Estimated by a model fitted to DFT

Calculations on Fm-3m Ac(100) on Fm-3m Cu(100) with ML-estimated r2SCAN+rVV10 yield a work of separation per unit area of 2.35 J m-2.
Calculations on cubic Ti3AlN(110) deposited on cubic ZrOS(110) with ML-estimated r2SCAN+rVV10 (remark: this method failed a lab check: work of separation) yield a work of separation per unit area of 2.87 J m-2.